Predictions of a model fitted to DFT for materials that may not exist (not first-principles results).

* monoclinic PtSb2In2Ca2 in #12: ML-r2SCAN+rVV10 universal elastic anisotropy index 1.2
* tetragonal W4Ta3C2 in #139: ML-r²SCAN universal elastic anisotropy index 0.14
* cubic CoZn6Sr12 in #204: ML-r²SCAN universal elastic anisotropy index 0.19
* tetragonal PtLaGeAs in #129: ML-r²SCAN universal elastic anisotropy index 0.5
* CuCr4GeSe8 in F-43m: ML-r²SCAN universal elastic anisotropy index 0.18
* hexagonal V2Sr2PAs in #187: ML-r2SCAN+rVV10 universal elastic anisotropy index 0.8
* cubic Ni2Cu2Cr3HfSe11 in #195: ML-r²SCAN universal elastic anisotropy index 0.07
* Rb2LiPaTe4 in P2/m: ML-r2SCAN+rVV10 universal elastic anisotropy index 1.4
* rhombohedral ZnO2F3 in #167: ML-r2SCAN+rVV10 universal elastic anisotropy index 4
* La4Y3IrSe4 in P42/mnm: ML-r²SCAN universal elastic anisotropy index 0.6
* tetragonal Cu4Pd5Cr in #123: ML-r²SCAN universal elastic anisotropy index 4
* trigonal VNbC in #156: ML-r²SCAN universal elastic anisotropy index 2.0
* Si2F8CaO6P2 in C2/c: ML-r2SCAN+rVV10 universal elastic anisotropy index 2.1
* rhombohedral SnIn2CuO6 in #146: ML-r²SCAN universal elastic anisotropy index 0.6
* monoclinic In3AgSr2 in #8: ML-r²SCAN universal elastic anisotropy index 0.4
* tetragonal IrSn3Tl2TiY2 in #139: ML-r²SCAN universal elastic anisotropy index 0.3